Machine-learning estimates, not calculations

With surrogate r²SCAN+rVV10, we obtain for P6₃/mmc AuSn(0001) grown on Fm3̄m Rh(110) an interfacial work of separation of 3.4 J m-2. With surrogate r²SCAN+rVV10, we obtain for R3̄m Bi₂GeTe₄(0001) grown on P3₁21 BaZnO₂(0001) an interfacial work of separation of 0.3 J m-2. Calculations on TiN(001) on WO2(111) (tugarinovite structure) with surrogate r²SCAN+rVV10 (remark: this method has passed no lab check, and failed one on pairs that react) yield an interfacial work of separation of 1.7 J m-2. Calculations on Fm3̄m Cu(100) grown on I4/mmm Li₂CN₂(101) with surrogate r²SCAN+rVV10 (remark: this method failed a lab check: work of separation) yield an interfacial work of separation of 0.6 J m-2. Calculations on P3̄m1 SiTe₂(011̄1) grown on F4̄3m BP(110) with surrogate r²SCAN+rVV10 (remark: this method failed a lab check: work of separation) yield an interfacial work of separation of 0.9 J m-2. With surrogate r²SCAN+rVV10, we obtain for Ibam Ba₂ZnAs₂(010) grown on I4/mmm CaO₂(001) an interfacial work of separation of 0.9 J m-2. With surrogate r²SCAN+rVV10, we obtain for Im3̄m Nb(110) grown on Pnma SrNbO₃(100) an interfacial work of separation of 2.4 J m-2. With surrogate r²SCAN+rVV10, we obtain for P4/nmm BiOBr(001) grown on Pnma Sr₂Si(001) an interfacial work of separation of 0.7 J m-2. With surrogate r²SCAN+rVV10, we obtain for Fm-3m PtIn2(111) on P63/m Si3N4(0001) (remark: this method failed a lab check: work of separation) an interfacial work of separation of 2 J m-2. With surrogate r²SCAN+rVV10, we obtain for P-3m1 PdTe2(0001) on Pbam Y4C5(110) an interfacial work of separation of 1.5 J m-2. Calculations on P-6m2 TaN(10-10) on P4/mmm FePt(101) with surrogate r²SCAN+rVV10 yield an interfacial work of separation of 1.9 J m-2. With surrogate r²SCAN+rVV10, we obtain for Ce(001)/TaSi₂(0001) (C40 structure) (remark: this method has passed no lab check, and failed one on pairs that react) an interfacial work of separation of 3.1 J m-2. With surrogate r²SCAN+rVV10, we obtain for P2₁/c Pt₅Se₄(001) grown on P3̄m1 Sc₂C(011̄1) an interfacial work of separation of 2.2 J m-2. With surrogate r²SCAN+rVV10, we obtain for Fd3̄m LaRu₂(110) grown on P6/mmm TaB₂(101̄1) an interfacial work of separation of 3.8 J m-2. With surrogate r²SCAN+rVV10, we obtain for P4/nmm Ta2Se(001) on I4/mmm TiGa3(001) an interfacial work of separation of 1.1 J m-2. With surrogate r²SCAN+rVV10, we obtain for R3m GeTe(11-20) on R-3m NaInS2(10-11) an interfacial work of separation of 0.4 J m-2. With surrogate r²SCAN+rVV10, we obtain for P-6m2 MoC(10-10) on Pnma CaZrO3(010) (remark: this method failed a lab check: work of separation) an interfacial work of separation of 1.6 J m-2. With surrogate r²SCAN+rVV10, we obtain for Pm-3m PrCd(110) on P42/nmc Nb4O5(100) an interfacial work of separation of 2.7 J m-2. Calculations on Fd-3m ZnAl2S4(110) on Pm-3m BaSnO3(110) with surrogate r²SCAN+rVV10 yield an interfacial work of separation of 1.4 J m-2. Calculations on Fm3̄m Ni(110) grown on P6₃/mmc NiAs(101̄1) with surrogate r²SCAN+rVV10 yield an interfacial work of separation of 3.9 J m-2. Calculations on P-31m Ta2N(11-2-1) on P42/nmc ZrO2(001) with surrogate r²SCAN+rVV10 (remark: this method failed a lab check: work of separation) yield an interfacial work of separation of 2.1 J m-2. With surrogate r²SCAN+rVV10, we obtain for P3₁21 GeO₂(011̄1) grown on Pna2₁ BeSiN₂(010) an interfacial work of separation of 1.6 J m-2. Calculations on Cmcm Hf₃AlN(010) grown on Pbam Y₄C₅(010) with surrogate r²SCAN+rVV10 yield an interfacial work of separation of 3.7 J m-2. With surrogate r²SCAN+rVV10, we obtain for Pnma NiGe(001) grown on R3̄c IrF₃(011̄2) (remark: this method failed a lab check: work of separation) an interfacial work of separation of 2.3 J m-2.